Estimates only: a machine-learned model predicted what each named method would give, and no value below is a calculation or measurement. Some random noise has been added.

In the case of Ag (111) bonded to TaN-ended Ta2N (-12-11) with 0.20 ML of zirconium in between (remark: this method has passed no lab check, and failed one on pairs that react), the work of separation (relaxed separated slabs minus the joined interface, per unit area, with the impurity on its preferred side) from ML-estimated r2SCAN+rVV10 is about 2.79 J/m^2.
Question: For the Ir (111)/B-ended VB2 (0001) interface after the addition of oxygen at an areal density of 9.3 nm^-2 (remark: this method has passed no lab check, and failed one on pairs that react), what is the relaxed separation work (lower of the values for leaving the impurity on the film or on the substrate) in ML-estimated r2SCAN+rVV10? Answer: 0.79 J/m^2.
The ML-estimated r2SCAN+rVV10 value of the work of separation for a layer of Pb (111) on a substrate of Al-ended Ti2AlC (0001) with 1.14 ML of hydrogen sandwiched between them (remark: this method has passed no lab check, and failed one on pairs that react) is about 0.8 J/m^2.
Note on the Sr (001)-on-TiC (001) interface carrying 8.0e14 magnesium atoms per square centimetre (remark: not checked against measurements): impurity-modified work of separation with ML-estimated r2SCAN meta-GGA is about 1.0 J/m^2.
Using ML-estimated r2SCAN meta-GGA, we find that the work of separation after relaxation for the Cu (111)/B-ended Mo2B (001) interface with 12.3 atoms of sulfur per square nanometre (remark: not checked against measurements) is 1.1 J/m^2.
[ML-estimated r2SCAN+rVV10] The relaxed work of separation (impurity left on the energetically preferred surface) for the Ag (111)/SnO2 (100) stack with an amount of boron equivalent to 0.90 ML between the layers (remark: this method failed a lab check: a work of adhesion's change between two substrates) is 1.45 J/m^2.
Property: work of separation (relaxed, with the impurity staying on whichever surface gives the lower energy); system: LaB6 (111) covered first with 0.62 ML of fluorine and then with Ba (110) (remark: not checked against measurements); ML-estimated r2SCAN meta-GGA value: 1.06 J/m^2.
